Machine-learning estimates, not calculations

- monoclinic HfO2 in P21/c, single Ag atom replacing Hf paired with the Li interstitial at nearest-neighbour distance: estimated HSE06 binding energy (positive if they attract) (Ag_Hf(+1) + Li_i(+1) → Ag_Hf–Li_i(+2)) 0.2 eV
- tetragonal ZrO2 in #137, vanadium interstitial migration, q=+2: ML-predicted r2SCAN migration barrier 2.4 eV